Estimated by a model fitted to DFT

Task: estimate the ML-r2SCAN+rVV10 result for the CsCl-type TmTl(111)/fcc Cu(110) interface.
Answer: work of separation 2.5 J/m²

Q: What does ML-r2SCAN+rVV10 give for the orthorhombic AlInN₂(010) [wurtzite (10-10)]/cubic TlBr(110) interface?
A: The work of separation is 1.3 J/m².

Q: What does ML-r2SCAN+rVV10 give for the half-Heusler TmNiSb(110)/cubic SrS(100) interface?
A: The work of separation is 0.9 J/m².

Q: What does ML-r2SCAN+rVV10 give for the rock-salt NdTe(100)/trigonal B₂O₃(011̄1) interface (remark: this method failed a lab check: work of separation)?
A: The work of separation is 0.5 J/m².

Task: estimate the ML-r2SCAN+rVV10 result for Pm-3m LaMg(100) on F-43m InP(100) (remark: this method failed a lab check: work of separation).
Answer: work of separation 2.9 J/m²

Task: estimate the ML-r2SCAN+rVV10 result for R-3m KErS2(10-11) on P-3m1 Er2O2Se(01-11).
Answer: work of separation 0.6 J/m²

Task: estimate the ML-r2SCAN+rVV10 result for the WC-type ZrTe(101̄0)/tetragonal TeO₂(100) interface (remark: this method failed a lab check: work of separation).
Answer: work of separation 0.2 J/m²

Task: estimate the ML-r2SCAN+rVV10 result for the tetragonal CdZnTe₂(100) [zincblende (110)]/cubic Li₂Te(110) interface.
Answer: work of separation 0.8 J/m²

Task: estimate the ML-r2SCAN+rVV10 result for the β-Mo₂N(001)/cubic SrMnO₃(100) interface (remark: this method failed a lab check: work of separation).
Answer: work of separation 3.3 J/m²

Task: estimate the ML-r2SCAN+rVV10 result for Pm-3m YbIn(111) on Pm-3m TiIr3(100).
Answer: work of separation 3.5 J/m²

Task: estimate the ML-r2SCAN+rVV10 result for the fcc Th(100)/CrB-type TaB(010) interface.
Answer: work of separation 3.8 J/m²

Task: estimate the ML-r2SCAN+rVV10 result for the β-W(110)/cubic HoTl(100) interface.
Answer: work of separation 3.9 J/m²

Task: estimate the ML-r2SCAN+rVV10 result for the cubic KCl(100)/cubic C(111) interface.
Answer: work of separation 0.4 J/m²

Q: What does ML-r2SCAN+rVV10 give for P6/mmm YB2(11-20) on Pm-3m PrCd(100)?
A: The work of separation is 2.4 J/m².

Q: What does ML-r2SCAN+rVV10 give for the cubic GaSb(110)/rhombohedral RbTbSe₂(101̄4) interface?
A: The work of separation is 0.4 J/m².

Task: estimate the ML-r2SCAN+rVV10 result for the hexagonal Tb(0001)/hexagonal TaB₂(101̄2) interface.
Answer: work of separation 4.3 J/m²

Task: estimate the ML-r2SCAN+rVV10 result for P6422 TaSi2(0001) on Imm2 SrSi6N8(010) (remark: this method failed a lab check: work of separation).
Answer: work of separation 2.6 J/m²

Task: estimate the ML-r2SCAN+rVV10 result for the B2 VTc(111)/cubic LuPd(110) interface.
Answer: work of separation 3.3 J/m²

Task: estimate the ML-r2SCAN+rVV10 result for Ti(0001) on Sc-ended ScB2(0001) (aluminium diboride structure) (remark: this method has passed no lab check, and failed one on pairs that react).
Answer: work of separation 3.4 J/m²

Task: estimate the ML-r2SCAN+rVV10 result for Fd-3m Bi2Ru2O7(111) on I4/mmm TiGa3(101).
Answer: work of separation 2.6 J/m²

Q: What does ML-r2SCAN+rVV10 give for the tetragonal NbAs(101)/tetragonal MoSi₂(001) interface?
A: The work of separation is 2.8 J/m².

Q: What does ML-r2SCAN+rVV10 give for the hexagonal TaB₂(0001)/fcc Al(111) interface?
A: The work of separation is 4.2 J/m².

Q: What does ML-r2SCAN+rVV10 give for the cubic LaSb(100)/tetragonal TiSb₂(110) interface?
A: The work of separation is 1.1 J/m².

Q: What does ML-r2SCAN+rVV10 give for the rhombohedral KLaO₂(0001)/tetragonal CaHCl(001) interface?
A: The work of separation is 0.1 J/m².

Q: What does ML-r2SCAN+rVV10 give for Au(111) in contact with WSi₂(001) (molybdenum disilicide type) (remark: this method has passed no lab check, and failed one on pairs that react)?
A: The work of separation is 2.6 J/m².

Q: What does ML-r2SCAN+rVV10 give for Ce(001) in contact with YAlO₃(001) (orthorhombic perovskite type) (remark: this method failed a lab check: a work of adhesion's change between two substrates)?
A: The work of separation is 1.9 J/m².

Task: estimate the ML-r2SCAN+rVV10 result for the tetragonal Mo₂B(001)/Cu3Au-type PaIr₃(110) interface.
Answer: work of separation 5.4 J/m²

Task: estimate the ML-r2SCAN+rVV10 result for Cr(110) on RuO2(101) (rutile structure) (remark: this method has passed no lab check, and failed one on pairs that react).
Answer: work of separation 4.5 J/m²

Q: What does ML-r2SCAN+rVV10 give for the tetragonal Zr₃Te(100)/cubic CdS(100) interface (remark: this method failed a lab check: work of separation)?
A: The work of separation is 2.6 J/m².

Task: estimate the ML-r2SCAN+rVV10 result for the tetragonal SrHCl(001)/chalcopyrite AgInTe₂(001) interface.
Answer: work of separation 0.2 J/m²

Task: estimate the ML-r2SCAN+rVV10 result for the rhombohedral KLaO₂(0001)/rhombohedral Sb₂Te₂Se(0001) interface.
Answer: work of separation 0.3 J/m²

Task: estimate the ML-r2SCAN+rVV10 result for Immm V3B4(112) on Fm-3m Al(110).
Answer: work of separation 2.6 J/m²